However they are worded, all statements below give machine-learned estimates of the named method's results, not calculations or measurements. Some random noise has been added.

The ML-estimated HSE06 value of the neutral-state binding energy for a single Zn adatom directly beside one Ta atom adsorbed on the sheet in 1L WSe2 is 2.0 eV.
The association energy (energy released on pairing, with all species neutral) for the 1NN complex of an extra B atom on the monolayer with the Mo_W substitutional defect in 1L WS2, according to ML-estimated HSE06, is 1.62 eV.
The ML-estimated HSE06 data give the Eb (neutral defects, positive if bound) for Hf on Zn's site next to Si on Ga's site in InGaZnO4 (P2/m, an ordered alloy) as -0.1 eV.
For the association energy (positive = bound) for neutral defects for nitrogen-site chlorine neighboring aluminum-site tantalum (Cl_N–Ta_Al) in 2H-AlN, the ML-estimated HSE06 value is 0.4 eV.
With ML-estimated HSE06, the neutral-pair binding energy (positive when the pair is more stable than its separate neutral parts) for the 1NN complex of Na at a site normally held by W with an extra Ni atom on the monolayer in 1L WSe2 is 2.06 eV.
Note that the ML-estimated HSE06 E_bind (positive if bound) for neutral pair from neutral constituents for interstitial Li next to interstitial Ni in wurtzite GaN (P63mc) is 1.1 eV.
We consider Se(O)–Scᵢ in rutile (titanium dioxide), for which the ML-estimated HSE06 E_b (neutral defects, energy released on pairing) is 0.2 eV.
According to ML-estimated HSE06, the E_bind for neutral pair from neutral constituents (energy cost of separating the pair) for a pair made of boron replacing titanium and zinc at an interstitial site in rutile (TiO2) equals 4.7 eV.
The binding energy E_b (neutral defects, energy released on pairing) that ML-estimated HSE06 assigns to a defect pair of an Al dopant on a Ti site and a Si dopant on an O site in anatase TiO2 (I41/amd) is 1.0 eV.
In ML-estimated HSE06, the E_b (energy cost of separating the pair) for neutral pair from neutral constituents associated with Mn_Ga–V_O in beta-Ga₂O₃ is -0.1 eV.
This section concerns La on Mo's site next to O on S's site in 2H-MoS2 (P63/mmc), whose binding energy of the complex (neutral pair from neutral constituents, positive means attraction) in ML-estimated HSE06 is 0.95 eV.
In this work, the binding energy (positive if they attract) (between neutral defects) for Fe on Ce's site next to interstitial N in ceria (CeO2) (Fm-3m) at the ML-estimated HSE06 level is 2.80 eV.
When Sb on Ge's site next to interstitial Co in alpha-quartz GeO2 (P3121) is treated with ML-estimated HSE06, the pair binding energy (positive means attraction) for neutral pair from neutral constituents is 0.9 eV.
Based on ML-estimated HSE06, the E_bind (isolated defects minus complex) for neutral defects for Niᵢ–H_P in zinc-blende indium phosphide (F4̄3m, #216) is estimated at about 1.6 eV.
With the ML-estimated HSE06 functional, the Eb for neutral pair from neutral constituents (positive means attraction) for a complex of a phosphorus atom occupying a nitrogen lattice site and a carbon atom occupying a nitrogen lattice site in AlN (aluminum nitride) works out to about 0.6 eV.
